Learned estimates of DFT results (not first-principles results)

crystal; space group; system; method; four-phonon percentage of the total scattering rate of heat-carrying phonons
Fe2O14P4Sr; P-1; at 300 K; ML-r2SCAN+U; 13.5
BiO4TeY; Pnma; at 300 K; ML-DFT-r2SCAN; 7.5
zinc iron rhodium oxide (ZnFeRhO4); Imma; at 300 K; ML-r2SCAN+U; 4.89
Ge4Mg3O12Sr; C2; at 300 K; ML-DFT-r2SCAN; 6.6
InS4Sb; P2/m; at 300 K; ML-r2SCAN+rVV10; 4.99
As6CdCs2InTl; Pc; at 300 K; ML-r2SCAN+rVV10; 13.8
potassium rubidium neodymium telluride (K2Rb3Nd5Te10); Fd-3m; at 300 K; ML-r2SCAN+rVV10; 8.7
Al2As3Na3O9; P6_3/m; at 300 K; ML-DFT-r2SCAN; 14.4
gillespite-type CaCrO10Si4; -; at 300 K; ML-r2SCAN+U; 26.3
bismuth vanadium oxide (BiV3O9); C222_1; at 300 K; ML-DFT-r2SCAN; 31.0
calcium tin sulfide (Ca5SnS6); C2/m; at 300 K; ML-r2SCAN+rVV10; 14.7
praseodymium tantalum oxide (PrTa3O9); C2/c; at 300 K; ML-DFT-r2SCAN; 7.0
strontium platinum sulfide (SrPt2S3); P4_12_12; at 300 K; ML-DFT-r2SCAN; 14.3
HgWO3; P-1; at 300 K; ML-r2SCAN+rVV10; 19.8
tungsten molybdenum selenide (W3MoSe8); P-6m2; at 300 K; ML-DFT-r2SCAN; 2.15
barium calcium cadmium oxide (Ba3Ca20CdO24); C2/m; at 300 K; ML-DFT-r2SCAN; 8.2
BrF3Ge3Se8Zr; C2; at 300 K; ML-DFT-r2SCAN; 19.4
CoCuGeS4; Imma; at 300 K; ML-DFT-r2SCAN; 5.44
SSbTl; Pm; at 300 K; ML-r2SCAN+rVV10; 21.8
Tl4Hf5O12; P-3; at 300 K; ML-r2SCAN+rVV10; 16.9
O5SiZn3; R3m; at 300 K; ML-DFT-r2SCAN; 13.8
sodium chromium bromide (Na2CrBr4); C2/m; at 300 K; ML-r2SCAN+U+rVV10; 15.8
Be12S5Se10Zn3; Cmcm; at 300 K; ML-r2SCAN+rVV10; 5.03
CsV5S8; Cm; at 300 K; ML-DFT-r2SCAN; 4.77